Estimates for ideal, clean interfaces

| crystal | method | remark | result |
|---|---|---|---|
| FeSe2 (101) on top of CuSbS2 (001) | ML-estimated r²SCAN+rVV10 | - | work of separation per unit area 0.42 J/m² |
| Pnma PtSi(101) on P-6m2 LiPd(10-11) | ML-estimated r²SCAN+rVV10 | - | work of separation per unit area 2.6 J/m² |
| Mo2C (010) on top of Ba2BiSbO6 (10-14) | ML-estimated r²SCAN+rVV10 | this method failed a lab check: work of separation | work of separation per unit area 2.54 J/m² |
| Pd2Si (0001) on top of PrCd (111) | ML-estimated r²SCAN+rVV10 | - | work of separation per unit area 2.75 J/m² |
| La(111) on Zr-ended SrZrO3(010) (orthorhombic perovskite structure) | ML-estimated r²SCAN+rVV10 | this method failed a lab check: a work of adhesion's change between two substrates | interface separation energy 1.85 J/m² |
| hexagonal La (0001) on top of LaH2 (110) | ML-estimated r²SCAN+rVV10 | - | work of separation per unit area 1.52 J/m² |
| V3S (101) on top of InP (110) | ML-estimated r²SCAN+rVV10 | this method failed a lab check: work of separation | work of separation per unit area 2.48 J/m² |
| Fd-3m PrPt2(100) on Pm-3m SrHg(110) | ML-estimated r²SCAN+rVV10 | - | work of separation per unit area 2.02 J/m² |
| BiNbO4 (100) on top of CaPdF6 (01-12) | ML-estimated r²SCAN+rVV10 | - | work of separation per unit area 0.65 J/m² |
| Y2C (10-14) on top of BaF2 (110) | ML-estimated r²SCAN+rVV10 | this method failed a lab check: work of separation | work of separation per unit area 0.68 J/m² |
| CoSi2 (111) on top of Zr3AlN (010) | ML-estimated r²SCAN+rVV10 | - | work of separation per unit area 4.11 J/m² |
| PtTe (0001) on top of triclinic HfZrO4 (101) [baddeleyite (-101)] | ML-estimated r²SCAN+rVV10 | this method failed a lab check: work of separation | work of separation per unit area 0.56 J/m² |
| Ag (111) on top of TiS2 (0001) | ML-estimated r²SCAN+rVV10 | this method failed a lab check: work of separation | work of separation per unit area 1.18 J/m² |
| ScGe (001) on top of NiSi (111) | ML-estimated r²SCAN+rVV10 | - | work of separation per unit area 2.63 J/m² |
| VB2 (10-12) on top of HoS (100) | ML-estimated r²SCAN+rVV10 | - | work of separation per unit area 2.22 J/m² |
| CdTe (110) on top of AgCl (100) | ML-estimated r²SCAN+rVV10 | - | work of separation per unit area 0.45 J/m² |